Approximate values from a learned model (not calculations):

Formula & Method & Remark & E_c − E_F at the interface [eV] \\
\hline
ScPd2Ga in contact with ZnO(10-10) & ML-r2SCAN with HSE06 band edges & this method failed a lab check & -0.31 \\
YIn3 in contact with diamond(110) & ML-r2SCAN with HSE06 band edges & this method failed a lab check & 4.14 \\